Machine-learning estimates, not calculations

Task: estimate the surrogate r²SCAN+rVV10 result for a LiZnP(110)/VFeSb(100) junction.
Answer: work of separation W_sep 1.59 J/m2

Q: What does surrogate r²SCAN+rVV10 give for a TaB₂(0001)/PtSi(101) junction?
A: The work of separation W_sep is 4.27 J/m2.

Q: What does surrogate r²SCAN+rVV10 give for Im-3m V(100) on P4/mbm Nb3Si2(100)?
A: The work of separation W_sep is 4.86 J/m2.

Task: estimate the surrogate r²SCAN+rVV10 result for a Ni₃C(101̄4)/LuPd(100) junction.
Answer: work of separation W_sep 4.36 J/m2

Q: What does surrogate r²SCAN+rVV10 give for a PtSn₂(110)/AgCd₂GaS₄(100) junction (remark: this method failed a lab check: work of separation)?
A: The work of separation W_sep is 0.63 J/m2.

Q: What does surrogate r²SCAN+rVV10 give for a ZrSi₂(010)/BaNb₇O₉(001) junction?
A: The work of separation W_sep is 1.9 J/m2.

Q: What does surrogate r²SCAN+rVV10 give for a TiRe(100)/ScAl₃(100) junction?
A: The work of separation W_sep is 4.48 J/m2.

Q: What does surrogate r²SCAN+rVV10 give for a Co₂FeGa(100)/ErSb(100) junction?
A: The work of separation W_sep is 2.36 J/m2.

Q: What does surrogate r²SCAN+rVV10 give for an YAg(110)/CuCl(100) junction (remark: this method failed a lab check: work of separation)?
A: The work of separation W_sep is 2.06 J/m2.

Task: estimate the surrogate r²SCAN+rVV10 result for a Ta₂AlC(0001)/MgBe₂N₂(0001) junction (remark: this method failed a lab check: work of separation).
Answer: work of separation W_sep 4.09 J/m2

Task: estimate the surrogate r²SCAN+rVV10 result for Pa-3 MgSe2(110) on Pn-3m SiC2N4(110).
Answer: work of separation W_sep 0.67 J/m2

Q: What does surrogate r²SCAN+rVV10 give for the KTaO₃(110)–Ir(001) interface (remark: this method failed a lab check: a work of adhesion's change between two substrates)?
A: The work of separation W_sep is 1.35 J/m2.

Task: estimate the surrogate r²SCAN+rVV10 result for a NbP(101)/Th(100) junction.
Answer: work of separation W_sep 3.39 J/m2

Q: What does surrogate r²SCAN+rVV10 give for Pm-3n Nb3Pt(110) on Pm-3n Nb3Sn(100)?
A: The work of separation W_sep is 4.59 J/m2.

Q: What does surrogate r²SCAN+rVV10 give for a TaB₂(101̄1)/SnS(100) junction (remark: this method failed a lab check: work of separation)?
A: The work of separation W_sep is 0.75 J/m2.

Q: What does surrogate r²SCAN+rVV10 give for an Y₄C₅(100)/Re(0001) junction?
A: The work of separation W_sep is 2.28 J/m2.

Q: What does surrogate r²SCAN+rVV10 give for a PtP₂(100)/Ba₂ZnO₃(001) junction?
A: The work of separation W_sep is 1.35 J/m2.

Task: estimate the surrogate r²SCAN+rVV10 result for a ScS(100)/CuAlTe₂(001) junction (remark: this method failed a lab check: work of separation).
Answer: work of separation W_sep 0.44 J/m2

Q: What does surrogate r²SCAN+rVV10 give for a δ-NbN(100)/IrAs₃(100) junction (remark: this method failed a lab check: work of separation)?
A: The work of separation W_sep is 1.4 J/m2.

Q: What does surrogate r²SCAN+rVV10 give for a TaRu(101)/BaHI(001) junction (remark: this method failed a lab check: work of separation)?
A: The work of separation W_sep is 0.7 J/m2.

Q: What does surrogate r²SCAN+rVV10 give for a TaS₃(102̄)/ZrTe(112̄0) junction?
A: The work of separation W_sep is 0.8 J/m2.

Task: estimate the surrogate r²SCAN+rVV10 result for a Nb₃S₄(101̄0)/NiMnSb(110) junction.
Answer: work of separation W_sep 1.49 J/m2

Q: What does surrogate r²SCAN+rVV10 give for a CoAl(110)/ThN(100) junction?
A: The work of separation W_sep is 2.44 J/m2.

Task: estimate the surrogate r²SCAN+rVV10 result for a Mo(110)/Cu₁₅Si₄(110) junction.
Answer: work of separation W_sep 4.05 J/m2

Q: What does surrogate r²SCAN+rVV10 give for P63/mmc Ti2AlN(0001) on P6/mmm LaZn5(0001)?
A: The work of separation W_sep is 3.88 J/m2.

Task: estimate the surrogate r²SCAN+rVV10 result for a ZrGe(010)/ZrB₁₂(110) junction.
Answer: work of separation W_sep 3.3 J/m2

Q: What does surrogate r²SCAN+rVV10 give for a Cu₃Sn(001)/CaSe(100) junction (remark: this method failed a lab check: work of separation)?
A: The work of separation W_sep is 0.64 J/m2.

Q: What does surrogate r²SCAN+rVV10 give for Immm K2PtS2(011) on Pm-3m K3OI(100)?
A: The work of separation W_sep is 0.41 J/m2.

Task: estimate the surrogate r²SCAN+rVV10 result for a CsF(100)/Sr₃Sn₂O₇(100) junction.
Answer: work of separation W_sep 0.88 J/m2

Task: estimate the surrogate r²SCAN+rVV10 result for Immm RbO(001) on P63mc CdS(11-20).
Answer: work of separation W_sep 0.29 J/m2

Task: estimate the surrogate r²SCAN+rVV10 result for Pm-3m Ca3PN(100) on I4/mmm Ba2ZrO4(001).
Answer: work of separation W_sep 0.88 J/m2

Q: What does surrogate r²SCAN+rVV10 give for a CoSi(100)/fcc Co(111) junction?
A: The work of separation W_sep is 4.05 J/m2.